Machine-learning estimates, not calculations

surrogate r2SCAN+rVV10 predicts that Bi<sub>3</sub>Se<sub>4</sub>(0001) [R-3m] covered by AuSn<sub>4</sub>(001) [Ccce] has an ideal work of separation of 0.33 J/m^2.